compound, space group, functional, result
BaCdZn2F8, I-4, ML-HSE06, ε∞ 2.3
SrAs4O9, P4/n, ML-HSE06, ε∞ 3.3
ErNi2BP2O10, "P21/m, No. 11", ML-HSE06, ε∞ 3.2
Cs4TeO5, I4, ML-r²SCAN, r2SCAN-calculated ε_inf 3.1
Cr2VO3(AsO4), "Cm, No. 8", ML-HSE06, ε∞ 4.3
Sr2CaAl2P4, "C2/m, No. 12", ML-r2SCAN and r2SCAN+rVV10, ε∞ 7.9
thiospinel ZnCo2S4, -, ML-r²SCAN, ε∞ 12
K2TlRhF6, "Fm-3m, No. 225", ML-r²SCAN, ε∞ 2.7
Ca4Al2Si2O11, "P-1, No. 2", ML-r²SCAN, r2SCAN-calculated ε_inf 3.2
CuSO3·H2O, P212121, ML-r²SCAN, ε∞ 3.2
Sc2WO6, "P2/c, No. 13", ML-r2SCANh, ε∞ 4.7
Mg3Al2Se6, R-3, ML-HSE06, ε∞ 5.0